Estimates from a network trained on simulations for materials that may not exist

Ag$_{2}$Ca$_{4}$C [R$\bar{3}$m, #166] by ML-DFT (r2SCAN) → R at λ = 550 nm 55.7 %
Mg$_{3}$Zr$_{3}$Ge$_{3}$Mo$_{5}$Rh$_{3}$ [P$\bar{3}$m1, #164] by ML-DFT (r2SCAN) → R at λ = 550 nm 54.8 %
Y$_{4}$P$_{3}$Te [P6$_{3}$/mmc, #194] by ML-DFT (r2SCAN) → R at λ = 550 nm 29.9 %
PdYGe$_{2}$ [Cmcm, #63] by ML-DFT (r2SCAN) → R at λ = 550 nm 49.8 %
InZr$_{4}$AsSi$_{2}$ [P$\bar{6}$m2, #187] by ML-DFT (r2SCAN) → R at λ = 550 nm 47.7 %
Al$_{4}$CuY$_{3}$ [Pmmn, #59] by ML-DFT (r2SCAN) → R at λ = 550 nm 52.6 %
SrPt4Sn [F-43m] by ML-DFT (r2SCAN) → R at λ = 550 nm 60.2 %
RhCe$_{2}$Si$_{3}$ [Cmmm, #65] by ML-DFT (r2SCAN) → R at λ = 550 nm 48.7 %
Hf8AlSn3Ru4C4 [P4/mmm] by ML-DFT (r2SCAN) → R at λ = 550 nm 48.8 %
ZnGaCo$_{2}$N [P$\bar{6}$, #174] by ML-DFT (r2SCAN) → R at λ = 550 nm 46.9 %
Y$_{3}$Si$_{5}$ [P$\bar{6}$2c, #190] by ML-DFT (r2SCAN) → R at λ = 550 nm 54.7 %
Pd$_{4}$ZrHf$_{2}$Ge$_{4}$ [Immm, #71] by ML-DFT (r2SCAN) → R at λ = 550 nm 49.2 %
Y$_{8}$Ni$_{16}$Ge$_{9}$B$_{3}$Ir$_{4}$ [P4/mmm, #123] by ML-DFT (r2SCAN) → R at λ = 550 nm 49.9 %
Ho$_{3}$Tb$_{3}$Te$_{4}$O$_{4}$ [P4/mmm, #123] by ML-DFT (r2SCAN) → R at λ = 550 nm 18.4 %
CaPdAs [Pnma] by ML-DFT (r2SCAN) → R at λ = 550 nm 34.9 %
AlAu$_{6}$MgCa$_{2}$ [I4mm, #107] by ML-DFT (r2SCAN) → R at λ = 550 nm 71.0 %